Rough figures, taken from calculations and perturbed at random.

Q: What is the approximate DFT-r2SCAN ΔE_seg (GaN bulk → interface) for the AlN/GaN(0001) heterojunction with an interfacial P_N defect (sheet concentration of 2.85×10¹⁴ atoms/cm²)? A: 0.00 eV.
Checked the approximate DFT-HSE06 complex binding energy (Fermi energy at mid-gap, energy cost of separating the pair) for Cl on O's site next to interstitial F in monoclinic ZrO2 (P21/c) (remark: F_i can rearrange into a lower defect) and got about 1.28 eV.
If you need the Wad (unrelaxed) for monolayer SnS2 on Pd(100), approximate r²SCAN+rVV10 gives about 2.2 J/m^2.
The predicted Ev(CdS) - Ev(Hg0.3125Mg0.6875S0.875Te0.125) for the CdS/Hg0.3125Mg0.6875S0.875Te0.125 interface on a (001) InP substrate, using approximate HSE06 + spin-orbit coupling, is about -0.32 eV.
Note that the approximate HSE06 (VASP, unrelaxed) segregation energy E_seg from the bulk for As substituting for Si in plane 1 (site 1, 4 Si neighbors) at the a-Pt0.50Si0.50/Si interface, sample 1 is -0.8 eV.
The approximate r²SCAN+rVV10 with HSE06 band edges functional places the Ev(MoTeSe) - Ev(Mo0.75W0.25S2) for the 2D heterostructure W0.25Mo0.75S2/MoTeSe (remark: this method failed a lab check: barrier for holes) at about 0.05 eV.
System: 1L PdSe2 contacted by CoSi2(111) (remark: the sheet didn't stay whole); functional: approximate r²SCAN+rVV10; Wad (unrelaxed): about 2.05 J/m^2.
For S on O's site next to Sn on Ga's site in β-Ga2O3 (C2/m) (remark: S_O–Sn_Ga(+5) may not be converged), approximate DFT-HSE06 gives the metastable (5+/4+) level relative to the valence band maximum as 1.48 eV.
As for a vacancy–Ga defect pair (V_O–Ga_Ti) in rutile titanium dioxide (P4_2/mnm) (remark: sensitive to the host's soft mode), the complex binding energy (neutral defects, energy cost of separating the pair) with approximate DFT-HSE06 comes out at about 2.9 eV.
The approximate DFT-r2SCAN energy barrier for migration along [0 0 1] for Mg hopping between interstitial positions in rutile tin dioxide (doubly positive) is about 0.1 eV.
For the Ge/Si(111) heterostructure with an interfacial Ge or Si atom replaced by S (sheet concentration of 1.95×10¹⁴ atoms/cm²), the substitutional impurity energy in the bulk of the germanium, referenced to the principal interfacial site at the approximate DFT-r2SCAN level of theory is 0.47 eV.
Approximate DFT-HSE06 predicts the change in the band discontinuities ΔEv and ΔEc (In0.5Ga0.5As minus InP) for Fe in place of Ga or In at the interface of In0.5Ga0.5As on InP(001) (1.43×10¹⁴ per cm²) to be about -0.02 eV.
In approximate r²SCAN+rVV10 with HSE06 band edges, the Ev(Sb2Te2Se) - Ev(PbO) associated with the 2D heterostructure PbO/Sb2Te2Se (remark: this method failed a lab check: barrier for holes) is 0.08 eV.
